Machine-learning estimates for real and hypothetical materials (not calculations)

amorphous Ga12Se78Te10; ML-r2SCAN with HSE06's shift (remark: a learned potential made the glass; this method failed a lab check); predicted Tauc gap 1.12 eV
amorphous Ta94Y6 oxide; ML-r2SCAN with HSE06's shift (remark: a learned potential made the glass; this method failed a lab check); predicted Tauc gap 4.68 eV
amorphous 88.3ZrO2·6.4La2O3·5.3HfO2; ML-r2SCAN with HSE06's shift (remark: a learned potential made the glass; this method failed a lab check); predicted Tauc gap 5.14 eV
amorphous 39.7La2O3·25.6Al2O3·18.2SiO2·16.5HfO2; ML-r2SCAN with HSE06's shift (remark: a learned potential made the glass; this method failed a lab check); predicted Tauc gap 5.77 eV
amorphous Sc68O32 oxide; ML-r2SCAN with HSE06's shift (remark: a learned potential made the glass; this method failed a lab check); predicted Tauc gap 5.38 eV
a-GaO0.766N0.49; ML-r2SCAN with HSE06's shift (remark: a learned potential made the glass; this method failed a lab check); predicted Tauc gap 2.74 eV
a-In0.49Hf0.32Ba0.19O0.656N0.606; ML-r2SCAN with HSE06's shift (remark: a learned potential made the glass; this method failed a lab check); predicted Tauc gap 2.41 eV
amorphous 87.6SiO2·6.7B2O3·5.6Na2O; ML-r2SCAN with HSE06's shift (remark: a learned potential made the glass; this method failed a lab check); predicted Tauc gap 7.43 eV
amorphous Hf67P23Si10 oxide; ML-r2SCAN with HSE06's shift (remark: a learned potential made the glass; this method failed a lab check); predicted Tauc gap 5.88 eV
amorphous B75Cr25 oxynitride with 17% N; ML-r2SCAN with HSE06's shift (remark: a learned potential made the glass; this method failed a lab check); predicted Tauc gap 4.11 eV
amorphous Sb42Ge30S28; ML-r2SCAN with HSE06's shift (remark: a learned potential made the glass; this method failed a lab check); predicted Tauc gap 0.31 eV
amorphous Sn71Zr20Se9 oxide; ML-r2SCAN with HSE06's shift (remark: a learned potential made the glass; this method failed a lab check); predicted Tauc gap 3.08 eV